Machine-learning estimates, not calculations

crystal  space group  case  method  remark  result
baddeleyite (zirconium dioxide)  -  vanadium in an interstitial position next to W substituting for Zr  ML-predicted HSE06 hybrid DFT  -  association energy for (W_Zr–vanadium_i)³⁻ formed from W_Zr¹⁻ + vanadium_i²⁻ (positive means attraction) 0.91 eV
wurtzite ZnO  -  first-neighbour pair formed by a vacant Zn site and one C atom in place of a host Zn atom  ML-HSE06  -  binding energy at E_F = the conduction band's bottom 2.2 eV
ZnTe  F-43m  As migration by the vacancy mechanism, zinc-blende, on Zn's site, paired with a vacancy of Zn, charge +1  ML-estimated r2SCAN  -  migration barrier 1.91 eV
Hf0.5Zr0.5O2 in hafnia's polar orthorhombic form, with Hf and Zr in alternate (001) planes  -  In at a Zr site next to Ta on the Hf site  ML-HSE06  shallow levels aren't counted  transition level above valence band (+1/0) 0.51 eV
monoclinic HfO2  -  Cr_i defect paired with a single Ta atom replacing Hf at nearest-neighbour distance  estimated HSE06  -  binding energy for all-neutral constituents 0.56 eV
β-Ga2O3  -  Be on Ga's site next to interstitial F  ML-predicted HSE06  shallow levels aren't counted  transition level below conduction band (0/-1) 2.61 eV
4H-SiC  -  Cl substituting for C paired with a single In atom replacing C at nearest-neighbour distance  ML-HSE06  -  binding energy of the 0 complex 0.84 eV
Si  -  W on interstitial sites carrying total charge +2, diamond-cubic  ML-predicted r2SCAN  -  migration barrier 1.44 eV
α-quartz SiO2  -  Al in place of one Si atom paired with a H atom at an interstitial site  estimated HSE06  -  binding energy in the neutral charge state 5.93 eV
rutile GeO2  -  complex of the O vacancy and one Cr atom in an interstitial position at nearest-neighbour separation  ML-estimated HSE06  -  pair binding energy (v_O(0) + Cr_i(0) → v_O–Cr_i(0)) 1.67 eV
SnO2  -  Y_Sn + V_Sn complex, q = -5, rutile  ML-r2SCAN  -  kinetic barrier to long-range diffusion 2.74 eV
wurtzite GaN  P63mc  I on the N sublattice immediately neighbouring the Sb_Ga substitutional defect  ML-estimated HSE06  shallow levels aren't counted  transition level above valence band (+1/0) 3.19 eV
InGaZnO4  P2/m  nearest-neighbor pair of Na on the Zn site and La in place of one Ga atom, an ordered alloy  estimated HSE06  shallow levels aren't counted  ε(0/-1) referenced to the valence band edge 0.66 eV
Y3Al5O12  Ia-3d  interstitial Fe atom with charge 0, garnet  surrogate HSE06  -  energy barrier for diffusion (excluding formation) 0.46 eV
bixbyite In2O3  -  first-neighbour pair formed by the In vacancy and substitutional P on the In site  estimated HSE06  shallow levels aren't counted  charge transition level (+2/+1) below the conduction band minimum 1.02 eV
fluorite CaF2  -  Au interstitial with charge -1  surrogate r2SCAN  -  energy barrier for diffusion (excluding formation) 1.08 eV